ML estimates for materials that may not exist (not first-principles results).

Calculations on P42/nmc ZrO2(100) on Pnna SnWO4(010) with ML-r²SCAN+rVV10 with HSE06 band edges yield a valence offset (film less substrate) of -2.16 eV.

With ML-HSE06, we obtain for WLiO₂ (C2/c, No. 15) a predicted band gap of 2.16 eV.

With ML-HSE06+SOC, we obtain for the In₀.₁₂₅Al₀.₇₅Ga₀.₁₂₅N/In₀.₃₁₂₅Al₀.₄₃₇₅Ga₀.₂₅N interface, coherently strained to (0001)-oriented GaN (remark: this method failed a lab check) an electron barrier from the first layer into the second of -0.89 eV.

With ML-r²SCAN+rVV10, we obtain for bcc chromium(110) grown on tetragonal TaMoN(001) (remark: this method failed a lab check) a work of separation of 2.87 J/m².

Calculations on neutral V(Zr) in Ga₄CuZr₂ (Cmcm, No. 63) (Zr-rich) with ML-r2SCAN yield a formation energy of 2.83 eV.

Calculations on the (0001) surface of Y2Zn17 (P63/mmc) with ML-r2SCAN yield a surface energy of 1.23 J/m2.

Calculations on Mn₃SrS₄ (R3̄m, No. 166) with ML-r2SCAN yield a predicted band gap of 1.50 eV.

With ML-r²SCAN+U, we obtain for the (11-1) surface of CsCrSi2O6 (C2/c) (from the bulk band edges) an ionization potential of 5.75 eV.